crystal  symmetry  theory  formation energy [eV atom⁻¹]
LaGa<sub>2</sub>Sb  P4/mmm, no. 123  ML-r2SCAN  -0.6